VN on InP(001) / ML-DFT-r2SCAN / interfacial energy: 0.8 J/m²
V$_3$Pt/Ge(110) / ML-DFT-r2SCAN / interfacial energy: 0.9 J/m²
ZrPd$_3$/CdZnTe$_2$(110) / ML-DFT-r2SCAN / interfacial energy: 1.0 J/m²
YB$_{12}$/β-Ga$_2$O$_3$(100) / ML-DFT-r2SCAN / interfacial energy: -0.7 J/m²
WIr$_3$/BeTe(110) / ML-DFT-r2SCAN / interfacial energy: 1.7 J/m²
ZrAl3 on AlN(0001) / ML-DFT-r2SCAN / interfacial energy: 2.0 J/m²
HfGe$_2$/Si(001), with Ir segregated at the interface / ML-DFT-r2SCAN / interfacial energy: 0.4 J/m²
NiGe/AlGaN$_2$(10$\bar{1}$0) / ML-DFT-r2SCAN / interfacial energy: 1.9 J/m²
TaIr/H-terminated diamond(111) / ML-DFT-r2SCAN / interfacial energy: 1.6 J/m²
ScSi/CdTe(001) / ML-DFT-r2SCAN / interfacial energy: 0.0 J/m²
HfRh/ZnTe(110) / ML-DFT-r2SCAN / interfacial energy: 0.5 J/m²
PdGe/AlN(000$\bar{1}$) / ML-DFT-r2SCAN / interfacial energy: 2.0 J/m²
YCu5 on ZnTe(110) / ML-DFT-r2SCAN / interfacial energy: 0.1 J/m²
Lu$_5$Si$_3$/GaP(001) / ML-DFT-r2SCAN / interfacial energy: -0.5 J/m²
Pt$_2$Si/ZnTe(110) / ML-DFT-r2SCAN / interfacial energy: 1.0 J/m²
Hf2Pd on Cd2SeTe(001) / ML-DFT-r2SCAN / interfacial energy: 0.1 J/m²